Approximate values from a learned model:

- La4Ag12Sn [Im-3m]: ML-DFT (r2SCAN) solar energy absorption of an opaque layer 36 %
- La3Cu3Sb4 [I-43d]: ML-r2SCAN+rVV10 mean sound speed 2.9 km/s